formula	space group	functional	predicted bandgap energy [eV]
Ba3B2S6	C2/m	ML-r²SCAN+rVV10	2.31
La3PdCu3	Imm2	ML-r²SCAN	0.00
Zr3Ti2V3	P63/mmc	ML-r²SCAN	0.00
CuMgTeO6	P-31c	ML-r²SCAN	0.04
BiFe2Pt3Hf2Lu	C222_1	ML-r²SCAN	0.00
Ir3LiO8	P-6m2	ML-r²SCAN	0.00
MgSc2Te4	Pnma	ML-r²SCAN+rVV10	0.96
C34H30N2NiO12	P-1	ML-r²SCAN+rVV10	1.98
Na3AuH4	Pmn21	ML-r²SCANh	3.04
Mg3PdNi2Y3	P-62m	ML-r²SCAN	0.00
TaNb12Ir3	Pmmm	ML-r²SCAN	0.00
SnNb5	I-4	ML-r²SCAN	0.00
Pd4Ti3Sb4	I-42m	ML-r²SCANh	1.04
LaAuZnAl2	I-4m2	ML-r²SCAN	0.00
MnCr2GeMo2W6C9	P2/m	ML-r²SCAN	0.00
NbNaS6	Cmcm	ML-r²SCAN+rVV10	1.27
Nb5KTe8	C2/m	ML-r²SCAN+D4	0.00
Hf2Ti3Mg6O7	P-3m1	ML-r²SCAN	0.00
Zn5ClO11H7F2	P3m1	ML-r²SCAN+rVV10	2.93
Cr32Zr3SeN33	Pm-3m	ML-r²SCAN	0.00
Rh2RuTa	P4/mmm	ML-r²SCAN	0.00
TiZn3	Pnma	ML-r²SCAN	0.00
CdC2NH8Cl3	P21/m	ML-r²SCAN+rVV10	4.45
GdZr6NbO16	P1	ML-r²SCAN	3.68
GeSi2O4SeS	I2_12_12_1	ML-r²SCAN+rVV10	3.44
HfLa2N3	C2/c	ML-r²SCAN	0.00
La3Mn6In6Pd2Au3	Pbcm	ML-r²SCAN	0.00
YAgAuSi2	I-4m2	ML-r²SCAN	0.00
HfI2Cl2	P2/c	ML-r²SCAN+rVV10	2.73
Zn2SnSb3	Cc	ML-r²SCAN+rVV10	0.00
AuZn2P2O8	P2_1/c	ML-r²SCAN	1.07
Al4AgPtSr2	Amm2	ML-r²SCAN	0.00